Estimated by a model fitted to DFT

ML-r²SCAN+rVV10 run on R-3m AgScO2(0001) on a Pmmn CrSBr(001) substrate finished: interfacial work of separation = 0.6 J/m^2
ML-r²SCAN+rVV10 run on P6/mmm ScB2(11-20) on a P-3m1 MgI2(0001) substrate (remark: this method failed a lab check: work of separation) finished: interfacial work of separation = 0.4 J/m^2
ML-r²SCAN+rVV10 run on Sr(001) bonded to CaSnO3(001) (remark: this method failed a lab check: a work of adhesion's change between two substrates) finished: interfacial work of separation = 2.3 J/m^2
ML-r²SCAN+rVV10 run on P4/nmm ZrS(001) on P63/mmc VP(10-10) finished: interfacial work of separation = 0.7 J/m^2
ML-r²SCAN+rVV10 run on P3121 IrGe4(0001) on a P63mc GaN(0001)A substrate (remark: this method failed a lab check: work of separation) finished: interfacial work of separation = 3.3 J/m^2
ML-r²SCAN+rVV10 run on I4/m Ti4O5(101) on a Cmcm Ta3N5(001) substrate (remark: this method failed a lab check: work of separation) finished: interfacial work of separation = 3.2 J/m^2
ML-r²SCAN+rVV10 run on Fm-3m LuS(100) on a Fm-3m NaBr(100) substrate (remark: this method failed a lab check: work of separation) finished: interfacial work of separation = 0.3 J/m^2
ML-r²SCAN+rVV10 run on Pa-3 RuS2(100) on a Cmcm AgCuS(010) substrate finished: interfacial work of separation = 1.2 J/m^2